Rough figures, taken from calculations and perturbed at random

{"formula": "carbon", "sg": "Fd3̄m", "case": "Al_C-Al_C", "xc": "approximate HSE06", "pair binding energy (energy released on pairing) for Fermi level in the middle of the gap [eV]": -0.42}
{"formula": "4H-silicon carbide", "case": "B_Si-P_Si", "xc": "approximate HSE06", "pair binding energy (energy released on pairing) for neutral defects [eV]": 3.5}
{"formula": "α-quartz silica", "case": "Ge_Si-Hᵢ", "xc": "approximate HSE06", "pair binding energy (energy released on pairing) for Ge_Si⁰ + Hᵢ⁻¹ ⇌ (Ge_Si-Hᵢ)⁻¹ [eV]": 0.79}
{"formula": "ferroelectric orthorhombic hafnium oxide", "case": "F_O-Si_Hf", "xc": "approximate HSE06", "remark": "some electrons of F_O–Si_Hf(-5) may be the host's own; F_O–Si_Hf(-5) may not be converged; the host may rearrange around F_O–Si_Hf(-5)", "pair binding energy (energy released on pairing) for Fermi level at the conduction band minimum [eV]": 2.02}
{"formula": "HZO", "sg": "Pc", "case": "Sc_Hf-Si_Hf, modeled as an ordered alloy", "xc": "approximate HSE06", "pair binding energy (energy released on pairing) for neutral defects [eV]": 1.3}
{"formula": "gallium nitride", "case": "C_Ga-Fᵢ", "xc": "approximate HSE06", "remark": "C_Ga–F_i can rearrange into a lower defect; F_i can rearrange into a lower defect", "pair binding energy (energy released on pairing) for neutral defects [eV]": 3.46}
{"formula": "alpha-Al2O3", "sg": "R-3c", "case": "Cl on O's site next to Si on Al's site", "xc": "approximate HSE06", "remark": "some electrons of Si_Al(-2) may be the host's own", "pair binding energy (energy released on pairing) for Cl_O⁺¹ + Si_Al⁻² ⇌ (Cl_O-Si_Al)⁻¹ [eV]": 1.45}
{"formula": "wurtzite AlN", "sg": "P63mc", "case": "B on Al's site next to Ga on Al's site", "xc": "approximate HSE06", "pair binding energy (energy released on pairing) for Fermi level in the middle of the gap [eV]": -0.12}